Crystal & Space group & Method & Estimated band gap [eV] \\
\hline
trigonal Gd3 Li1 Te6 & P-31m & ML-optB86b-vdW & 0.00 \\
tetragonal Ge1 W7 & P4/mmm & ML-optB86b-vdW & 0.00 \\
tetragonal Mg1 Si2 Sr1 Zn1 & I-4m2 & ML-DFT (r2SCAN) & 0.00 \\
monoclinic As2 Li3 Sb1 & C2/m & ML-r2SCAN+rVV10 & 0.34 \\